Predictions of a model fitted to DFT for materials that may not exist (not simulated directly).

When ordered Ca0.5Sr1.5O (Pmmn) is calculated with ML-r²SCAN, the shear modulus G is 12.6 GPa.

When a neutral vacant oxygen site (Va_O) in Hf5W3O19 (C2) (O-rich growth conditions) is calculated with ML-r²SCAN, the E_form is 4.57 eV.